Estimated by a model fitted to DFT

ML-r2SCAN run on diamond-cubic C, vacancy-mediated palladium diffusion on the carbon sublattice, neutral finished: migration barrier = 8.47 eV
estimated HSE06 run on ZnO, F_i-Mg_Zn associate finished: Eb for (Mg_Zn-F_i)• from Mg_Zn× + F_i• (energy released on pairing) = 0.23 eV
estimated HSE06 run on 2H-WS2 [P63/mmc], V_W-Ti_W associate finished: Eb for (Ti_W-V_W)′ from Ti_W′ + V_W× (energy released on pairing) = 0.91 eV
ML-HSE06 run on AlN, W_Al-Te_N associate (remark: shallow levels aren't counted) finished: ε(-2/-1) − Ev = 5.29 eV